amorphous Al76Si21Sr3 oxide was studied in ML-HSE06 hybrid DFT (remark: a learned potential made the glass), where its predicted band gap including tail states equals 5.38 eV.
The (100) surface of magnesium silver antimonide (MgAgSb) (F-43m, #216) was studied in an ML model of the study of adsorption in HSE06+D4 (starting from r2SCAN's structures), where its HSE06+D4 adsorption energy of hydrogen equals 0.22 eV.
SrTbAgTe3 (Cmcm) was studied in ML-r2SCAN+rVV10, where its average electron effective mass equals 0.57 m_e.
K3Al2H9 (P6_3/mmc, #194) was studied in ML-DD-RSH-CAM with spin-orbit coupling, where its predicted band-gap energy equals 5.66 eV.
Within ML-r2SCAN+rVV10, K2ThBr4Cl2 (C2/m) is found to have a predicted band-gap energy of 4.46 eV.
Within ML-r2SCAN with HSE06 band edges, YGe on c-BN(110) (remark: this method failed a lab check) is found to have a barrier height ΦBn of 2.59 eV.
a film of ZrPt3 on zinc oxide (10-10) was studied in ML-r2SCAN with HSE06 band edges (remark: this method failed a lab check), where its barrier height ΦBn equals -0.09 eV.
Within ML-r2SCAN meta-GGA, a film of rhenium on indium arsenide (001) is found to have an interfacial energy of 1.38 J/m2.
The (001) surface of ScNb3O9 (P2_1/m, #11) was studied in ML-r2SCAN meta-GGA, where its ionization potential (IP) equals 7.66 eV.
Within ML-r2SCAN with HSE06's shift, amorphous Cr54Bi28Ca18 oxide (remark: a learned potential made the glass; this method failed a lab check) is found to have a predicted optical band gap (Tauc) of 3.63 eV.
Within ML-r2SCAN meta-GGA, the (100) surface of SrLaBaTaO6 (P2_1, #4) is found to have a specific surface energy of 1.02 J/m2.
Mg6CoTe2 (P-62m, #189) was studied in ML-r2SCAN meta-GGA, where its elastic shear modulus equals 22.7 GPa.
amorphous Si–Ti–Al–O–N (14.1 at.% Si, 11.5 at.% Ti, 11.5 at.% Al, 52.3 at.% O and 10.7 at.% N) was studied in an ML model of a learned potential, where its density (d) equals 3.04 g/cc.
Within ML-r2SCAN meta-GGA, the (010) surface of BaZr3Ir2 (Pmc2_1, #26) is found to have a WF of 2.21 eV.
the AlGaSb (68.75% Al)/Hg0.375Zn0.625Se0.625Te0.375 interface grown on InAs0.9375Sb0.0625(110) was studied in ML-HSE06 + spin-orbit coupling (remark: this method failed a lab check), where its barrier height for holes going from Al0.6875Ga0.3125Sb to Hg0.375Zn0.625Se0.625Te0.375 equals 0.56 eV.
Within ML-r2SCAN meta-GGA, neutral V_Y in YLaCd2 (I4/mmm, #139) (Y-rich limit) is found to have an E_form of 1.75 eV.
Within ML-HSE06 + spin-orbit coupling, the AlGaAs (12.5% Al)/In0.6875Al0.1875Ga0.125As0.5P0.5 interface grown on InP(001) (remark: this method failed a lab check) is found to have a barrier height for holes going from Al0.125Ga0.875As to In0.6875Al0.1875Ga0.125As0.5P0.5 of 0.39 eV.
thorium dioxide (111) (fluorite structure) covered by cerium(001) was studied in ML-r2SCAN+rVV10 with HSE06 band edges, where its barrier height ΦBn equals 1.37 eV.
Within ML-r2SCAN with HSE06 band edges, ScIn3 on In2AsP(001) (remark: this method failed a lab check) is found to have a barrier height ΦBn of -0.36 eV.
lithium metaborate (LiBO2) (P-3, #147) was studied in an ML model of a calculation of effective masses (r2SCAN on HSE06's structure, without spin-orbit coupling), where its avg. mh* equals 4.4 m_e.
Within ML-r2SCAN+rVV10, arsenic monoselenide (AsSe) (P2_1/m, #11) is found to have an elastic shear modulus of 11.3 GPa.
Within ML-r2SCAN+rVV10, R3m Ga3PO7(11-20) on P21/m ZrTe3(001) (remark: this method failed a lab check) is found to have a W_sep of 0.54 J/m2.
amorphous Zn0.6Sm0.4O1.2 on GaN was studied in ML-r2SCAN with hybrid band edges (remark: a learned potential made the glass; this method failed a lab check; 4f levels left out), where its conduction band offset (Zn0.6Sm0.4O1.2 relative to GaN) equals 0.18 eV.
Within ML-r2SCAN meta-GGA, the (001) surface of ThMn2 (Cmcm, #63) is found to have a WF of 3.40 eV.
Within ML-r2SCAN meta-GGA, Cs5Zr5Ga2Bi2P (P-6, #174) is found to have a predicted band-gap energy of 0.00 eV.
Ba2TlAg2AuF12 (P-31c, #163) (T = 300 K) was studied in ML-r2SCAN+U, where its phonon thermal conductivity of the isotopically pure crystal equals 0.81 W/mK.
Within ML-r2SCAN meta-GGA, amorphous Si–Sc–O (19.5 at.% Si, 16.6 at.% Sc and 63.9 at.% O) (remark: a learned potential made the glass) is found to have an energy of formation per atom of -3.24 eV atom⁻¹.
palladium monosilicide (111) (MnP structure) covered by CuAu(101) was studied in ML-r2SCAN+rVV10 (remark: this method failed a lab check), where its W_sep equals 2.49 J/m2.
Within ML-r2SCAN+rVV10 with HSE06 band edges, a tantalum disilicide (10-10) [P6_422]/copper niobium selenide (110) [P-43m] Schottky contact (remark: this method failed a lab check) is found to have a barrier height ΦBn of 0.90 eV.
The (130) surface of Na2TiSe3 (C2/m, #12) was studied in ML-r2SCAN+rVV10, where its specific surface energy equals 0.44 J/m2.
V2In10Si4Ge4N3 (P4/mmm) was studied in ML-r2SCAN meta-GGA, where its incompressibility equals 79 GPa.
The (011) surface of Na2In2Bi2Sb5As (P2_1/m, #11) was studied in ML-r2SCAN meta-GGA, where its ionization potential (IP) equals 4.28 eV.